Estimates, from a fitted model

Ba4Co3H6I8? ML-estimated melting temperature T_m is 762 K. Rb2Gd2Ti3O10? ML-estimated band gap is 3.48 eV. MgSb? ML-estimated coefficient of thermal expansion is 11 ×10⁻⁶ K⁻¹. Y0.85Br0.15B2C2? ML-estimated bulk modulus is 105 GPa.